- CaZn3O4 (Pm-3n): ML-r2SCAN+U compression modulus 139 GPa
- Pnma HfSi(001) on Pnma Ni2Si(001): ML-r2SCAN+rVV10 (remark: this method failed a lab check) ideal work of separation 3.6 J m-2
- a-Ge–As–Te (9 at.% Ge, 54 at.% As and 37 at.% Te): ML-r2SCAN+rVV10 (remark: a learned potential made the glass) elastic modulus 23 GPa
- W3Ir (Pca21), (120) surface: ML-r²SCAN E_ads of OH (r2SCAN) -1.6 eV
- In₀.₄₃₇₅Al₀.₅₆₂₅As/In₀.₁₈₇₅Al₀.₈₁₂₅As₀.₈₇₅P₀.₁₂₅ heterostructure on a (001) In₀.₃₁₂₅Ga₀.₆₈₇₅P substrate: ML-HSE06 + SOC (remark: this method failed a lab check) CBO (second layer − the first layer) -0.1 eV
- ZnIn6Hg2Te9S3 (P1): ML-r2SCAN and r2SCAN+rVV10 static k value 13
- Mo2O5F2 (Cm), interstitial Mo: ML-HSE (remark: further charges may be stable) donor level (1+/0) above Ev 3.4 eV
- 1L-BiOBr in contact with Zr (0001): ML-r2SCAN+rVV10 with HSE06 band edges (remark: this method failed a lab check) Schottky barrier to the conduction band -0.6 eV
- Mg₂P₂Se₆ (R3̄), substitutional N on the Se site (NSe): ML-r2SCAN+rVV10 with HSE06 band edges (remark: further charges may be stable) acceptor level (0/1-) above Ev 0.5 eV
- La₂CoSn₄ intermetallic (Amm2): ML-r²SCAN plasma energy 2.3 eV
- MoB/4H-SiC (0001) Schottky junction: ML-r²SCAN γ_int 2.4 J m-2
- nickel containing dissolved mercury at 400 kelvin: ML-r²SCAN grain boundary segregation free energy -0.8 eV